# Values estimated by a neural network for possibly hypothetical materials (not first-principles results)

ML-r2SCAN+rVV10 predicts that MoB2 (01-12) on BiOBr (001) (remark: this method failed a lab check) has a work of interfacial separation of 0.7 J m-2. ML-DFT (r2SCAN) predicts that amorphous SiO2/HfO2 with an oxide layer of 75% Zr and 25% Ca (remark: a learned potential made the glass; this method failed a lab check; the HfO2 is largely crystalline) has a ΔVt of -0.30 V. ML-HSE06 + spin-orbit coupling predicts that the ZnTe/MgTe heterojunction, strained to Zn0.25Cd0.75Se (001) (remark: this method failed a lab check) has a valence band offset ΔE_v (positive if lower in the second layer) of 0.6 eV. ML-r2SCAN+rVV10 gives the (100) surface of Li2AgAs (Pnma) an ionization potential (IP) of 3.1 eV. ML-r2SCAN+rVV10 predicts that the (131) surface of AcSiBi (Cmcm) has a specific surface energy of 0.8 J m-2. ML-hybrid DFT (HSE06) predicts that Ba2HoAsO6 (Fm-3m) (remark: 4f levels left out) has an estimated band gap of 5.4 eV. an ML model of a dielectric-dependent hybrid + spin-orbit coupling predicts that the NaTaxNb1−xO3 (x = 0.5)/CaSnO3 heterojunction, strained to BaSn0.25Ge0.75O3 (001) (remark: this method failed a lab check) has a conduction band offset ΔE_c (positive if lower in the first layer) of 0.6 eV. ML-r2SCAN+rVV10 predicts that a (30-1)-oriented surface of Mg2Si2As3P (C2) has a specific surface energy of 0.9 J m-2. ML-r2SCAN+D3 gives amorphous Sb11Se13S76 (remark: a learned potential made the glass) a ΔE_form of 0.0 eV atom⁻¹. ML-DFT (r2SCAN) gives Ca2ZrTaO6 (R-3m) a G of 69 GPa. ML-r2SCAN+rVV10 gives glassy P0.71H0.29 (ρ = 1.868 g/cm³) (remark: a learned potential made the glass) a Young's modulus of 37 GPa. ML-r2SCAN+rVV10 with HSE06 band edges predicts that the Rh (001)/Ga2O3 (01−12) (corundum type) interface has an electron Schottky barrier of 1.6 eV.